Output of a DFT surrogate for real and hypothetical materials (not calculations)

1. Li<sub>2</sub>Fe<sub>3</sub>F<sub>8</sub> (lithium iron fluoride) (P-1): ML-r²SCAN+U shifted to the HSE06 gap direct absorption onset at α = 1 μm⁻¹ 5.34 eV
2. C<sub>18</sub>H<sub>13</sub>BrN<sub>2</sub>O (P-1): ML-r²SCAN+rVV10 shifted to the HSE06 gap direct absorption onset at α = 1 μm⁻¹ 3.37 eV
3. K<sub>3</sub>PbMn<sub>2</sub>Br<sub>9</sub> (potassium lead manganese bromide) (P-3m1): ML-r²SCAN+U+rVV10 shifted to the HSE06 gap direct absorption onset at α = 1 μm⁻¹ 4.02 eV
4. MgTi4BrCl8 (Pna21): ML-r²SCAN+U+rVV10 shifted to the HSE06 gap direct absorption onset at α = 1 μm⁻¹ 1.55 eV
5. Cd<sub>3</sub>LuAl<sub>9</sub>O<sub>18</sub> (cadmium lutetium aluminum oxide) (P6<sub>3</sub>/m): ML-r²SCAN shifted to the HSE06 gap direct absorption onset at α = 1 μm⁻¹ 5.33 eV
6. LaCuZnMoO6 (Pc): ML-r²SCAN+U shifted to the HSE06 gap direct absorption onset at α = 1 μm⁻¹ 2.20 eV
7. CaInF<sub>6</sub> (calcium indium fluoride) (P-1): ML-r²SCAN+U shifted to the HSE06 gap direct absorption onset at α = 1 μm⁻¹ 3.21 eV
8. AcNd2Cu3Sb3H3 (P1): ML-r²SCAN shifted to the HSE06 gap + SOC direct absorption onset at α = 1 μm⁻¹ 0.89 eV